Estimates, from a fitted model

# ML-estimated band gap [eV]; ML-estimated formation enthalpy [eV/atom]; ML-estimated thermal conductivity λ [W/m·K]; ML-estimated highest optical phonon frequency [wavenumbers]
Li2Ga2Ge0.85Sn0.15Se6 2.49, -0.8, 1.94, 380
Cd3Ag2I8 2.89, -0.58, 0.334, 160
Mg3Sb0.27Bi1.73 0.13, -0.35, 1.24, 240
Cs2SiZnBr8 4.86, -1.5, 0.369, 430
Mg0.79Ni0.21O 4.49, -2.7, 17.6, 530
Sr4SbTe3S12 (R-3m) 2.00, -1.0, 0.65, 400
Sm3FeS3O3 1.35, -2.7, 2.16, 550
Ag3As0.5S3Sb0.5 1.90, -0.18, 0.251, 360
LaV2BiO8 2.62, -2.6, 1.69, 890
Rb2Ba2B4W2O15 3.70, -2.7, 1.88, 1300
NaN0.99Br0.01O3 4.18, -1.0, 2.19, 1400
SbTe0.8IO0.2 1.10, -0.32, 0.68, 350
Li1.8Cu0.2SrSiS4 3.39, -1.5, 1.44, 580
PtF2 2.64, -1.2, 9.1, 470
NaPr2TaO6 4.35, -3.3, 1.80, 740
LiZnPS3.25Se0.75 3.05, -0.8, 2.16, 550
Na2GeSe3 2.39, -0.9, 0.98, 310
Li1.9K0.1O 6.69, -2.0, 7.5, 590
Sr0.1Ba0.9V2O4 0.78, -2.8, 3.19, 710
Cs2Zn6S6.86Se0.14 3.49, -1.1, 1.42, 360
Al0.6In0.4As0.75Sb0.25 1.44, -0.40, 4.96, 360
Sr2Ni0.87Mg0.13WO6 3.18, -2.7, 2.89, 860
Ba0.1Ca0.9Al2S4 4.69, -1.7, 2.19, 510
SrSb 0.45, -1.1, 1.82, 170